Approximate values: calculated results with some random noise added.

In the approximate HSE06 hybrid DFT description of a La$_{\mathrm{Hf}}$-V$_{\mathrm{O}}$ pair in monoclinic ordered Hf$_{0.5}$Zr$_{0.5}$O$_2$ (Pc, an ordered alloy), the binding energy (energy released on pairing) for neutral defects is about 4.05 eV.
With exchange and correlation described by approximate HSE06 hybrid DFT, the double donor level (2+/+) below E$_c$ for N$_{\mathrm{O}}$ in tetragonal ZrSiO$_4$ (zirconium silicate) (I4$_1$/amd) is 5.50 eV.
The predicted Schottky barrier Φ$_n$ for P63mc Ru7B3(10-10) on I4/mmm Ba4As2O(001) (remark: this method failed a lab check: a barrier's change between two metals on one substrate), using approximate r2SCAN+rVV10 with HSE06 band edges, is 0.38 eV.
The approximate r2SCAN meta-GGA number for the migration barrier height along [0 0 1] of interstitial Ta (Ta$_{\mathrm{i}}$) diffusion in rhombohedral Al$_2$O$_3$ (alumina) (R-3c, corundum, q = +5) (remark: 1 of the search's elastic bands or relaxations gave no result, which could hide a lower path; In r2SCAN a form with the displaced host atom further from the guest, or the host further rearranged, lies up to 0.3 eV below the lowest compact form) is 4.97 eV.
Note on a B$_{\mathrm{Mg}}$-Ti$_{\mathrm{Mg}}$ pair in cubic MgO (magnesium oxide) (Fm-3m) (remark: B_Mg–Ti_Mg can rearrange into a lower defect): acceptor ionization energy (0/−) with approximate HSE06 hybrid DFT is 5.6 eV.
